# A fitted model's guesses for materials that may not exist (not calculations)

Within ML-HSE06, InV₂SmSi₂O₁₀ (space group #5) (remark: 4f levels left out) is found to have an estimated band gap Eg of 2.88 eV.

MgCuF₆ (space group #2) was studied in ML-HSE06, where its estimated band gap Eg equals 1.98 eV.

CoP2 (space group P21/c) was studied in ML-HSE06+D3, where its estimated band gap Eg equals 0.81 eV.

Within ML-HSE06, MoCsCl₆ (space group #15) is found to have an estimated band gap Eg of 1.25 eV.

ZrHf₁₅O₃₂ (space group #229) was studied in ML-HSE06, where its estimated band gap Eg equals 4.84 eV.

Within ML-GW (G₀W₀@r2SCAN), AlGeTe (space group #166) is found to have an estimated band gap Eg of 1.52 eV.

PbGe₄O₉ (space group #5) was studied in ML-HSE06, where its estimated band gap Eg equals 5.24 eV.

Within ML-G0W0 with spin-orbit coupling, SnGa₂MgP₄ (space group #121) is found to have an estimated band gap Eg of 2.23 eV.